# Learned estimates of DFT results for real and hypothetical materials (not calculations)

[ML-DFT (r2SCAN)] germanium-arsenic-selenium glass (32 at.% Ge, 27 at.% As and 41 at.% Se) (remark: a learned potential made the glass): static relative permittivity εr = 14.2